# Approximate values from a learned model for materials that may not exist

With ML-r²SCAN, we obtain for Ga-doped Pd at 550 K a free energy of grain boundary segregation of -0.3 eV. Calculations on P-doped Al at 550 K with ML-r²SCAN yield a free energy of grain boundary segregation of -0.6 eV. With ML-r²SCAN, we obtain for Mo-doped Ir at 650 K a free energy of grain boundary segregation of -0.2 eV. Calculations on Os-doped W at 900 K with ML-r²SCAN yield a free energy of grain boundary segregation of -1.2 eV. With ML-r²SCAN, we obtain for Ta-doped Al at 400 K a free energy of grain boundary segregation of -0.3 eV. Calculations on Ca-doped Al at 550 K with ML-r²SCAN yield a free energy of grain boundary segregation of -1.1 eV. Calculations on Ba-doped Au at 900 K with ML-r²SCAN yield a free energy of grain boundary segregation of -1.6 eV. Calculations on Mo-doped Ir at 500 K with ML-r²SCAN yield a free energy of grain boundary segregation of -0.2 eV.